{"compound": "PbSnO3/LaAl0.5Sc0.5O3 (substrate: SrZr0.5Sn0.5O3(001))", "method": "an ML model of a dielectric-dependent hybrid+SOC", "remark": "this method failed a lab check", "band offset CBM(second layer) − CBM(first layer) [eV]": 2.57}
{"compound": "Ba0.5Sr0.5Hf0.25Ti0.75O3/KNbO3 on SrHfO3(001)", "method": "an ML model of a dielectric-dependent hybrid+SOC", "remark": "this method failed a lab check", "band offset CBM(second layer) − CBM(first layer) [eV]": -0.58}
{"compound": "La0.5Bi0.5InO3/Ba0.5Sr0.5Hf0.25Ti0.75O3 (substrate: NdGaO3(001))", "method": "an ML model of a dielectric-dependent hybrid+SOC", "remark": "this method failed a lab check", "band offset CBM(second layer) − CBM(first layer) [eV]": -1.27}
{"compound": "Ba0.5Ca0.5TiO3/LaScO3 on KTaO3(001)", "method": "an ML model of a dielectric-dependent hybrid+SOC", "remark": "this method failed a lab check", "band offset CBM(second layer) − CBM(first layer) [eV]": 2.73}